Estimates for ideal, clean interfaces

| compound | method | remark | work of separation [J/m²] |
|---|---|---|---|
| In (101) (I4/mmm)/RbTmS2 (10-14) (R-3m) | surrogate r2SCAN+rVV10 | this method failed a lab check: work of separation | 0.7 |
| Cr3C (001) (Pnma)/BaO (100) (Fm-3m) | surrogate r2SCAN+rVV10 | this method failed a lab check: work of separation | 1.5 |
| Y4C5 (010) (Pbam)/HfSiO4 (101) (I41/amd) | surrogate r2SCAN+rVV10 | this method failed a lab check: work of separation | 2 |
| film of Ba (110) on Sr-terminated SrZrO3 (101) | surrogate r2SCAN+rVV10 | this method failed a lab check: a work of adhesion's change between two substrates | 0.8 |